Please note that all values here are machine-learned estimates of the indicated method's results, not actual calculations or measurements. Some random noise has been added.

With exchange and correlation described by surrogate HSE06, the pair binding energy (isolated defects minus complex) for neutral defects for Bi on Te's site next to Ru on Cd's site in zinc-blende CdTe (F-43m) is 1.59 eV.
This section concerns the Sc_i–N_O center in o-hafnium(IV) oxide (Pca2_1), whose Eb (neutral defects, > 0 is attractive) in surrogate HSE06 is about 4.27 eV.
For reference, the surrogate HSE06 binding energy of the complex (energy released on pairing) for neutral defects for Sb on As's site next to interstitial Sc in cubic BAs (F-43m) is about 0.4 eV.
Here the binding energy of the complex (energy cost of separating the pair) for neutral defects for the Ni_Ti–v_Ti complex in rutile titanium(IV) oxide is given by surrogate HSE06 as -0.03 eV.
